Surrogate-model predictions

At the surrogate HSE06 level, the P_Zr-Ti_Zr complex in zircon-type ZrSiO₄ (remark: shallow levels aren't counted) shows a (2+/+) charge transition level below the CBM of 6.27 eV.

At the ML-predicted HSE06 level, K on Sr's site next to interstitial Fe in tetragonal SrTiO3 in I4/mcm (remark: shallow levels aren't counted) shows a (+/0) charge transition level below the CBM of 1.74 eV.

According to surrogate HSE06, P on Hf's site next to Se on O's site in HfZrO4 in Pc (an ordered alloy) (remark: shallow levels aren't counted) has a (+/−) charge transition level below the CBM of 1.21 eV.

At the surrogate HSE06 level, the F_O-Ta_Al complex in alpha-aluminum oxide (remark: shallow levels aren't counted) shows a (3+/2+) charge transition level below the CBM of 3.98 eV.

At the ML-predicted HSE06 level, F on As's site next to interstitial Cu in zinc-blende AlAs in F-43m (remark: shallow levels aren't counted) shows a (3+/+) charge transition level below the CBM of 1.72 eV.

According to surrogate HSE06, Sn on La's site next to interstitial H in hexagonal La2O3 in P-3m1 (remark: shallow levels aren't counted) has a (2−/4−) charge transition level below the CBM of 0.37 eV.

At the ML-HSE06 level, lanthanum substituting for zirconium next to an interstitial vanadium atom in monoclinic zirconium dioxide (remark: shallow levels aren't counted) shows a (0/−) charge transition level below the CBM of 0.98 eV.

At the estimated HSE06 level, the S_C-Cuᵢ complex in 4H-silicon carbide in P6₃mc (remark: shallow levels aren't counted) shows a (3+/+) charge transition level below the CBM of 1.66 eV.

According to ML-predicted HSE06, the B_Si-V_Si complex in β-silicon nitride (remark: shallow levels aren't counted) has a (4−/5−) charge transition level below the CBM of 1.7 eV.

At the ML-HSE06 level, the Na_Ga-Oᵢ complex in monoclinic gallium(III) oxide (remark: shallow levels aren't counted) shows a (−/2−) charge transition level below the CBM of 1.57 eV.

According to surrogate HSE06, the Nb_Si-Liᵢ complex in zinc blende SiGe (ordered mixed crystal) (remark: shallow levels aren't counted) has a (2+/+) charge transition level below the CBM of 0.95 eV.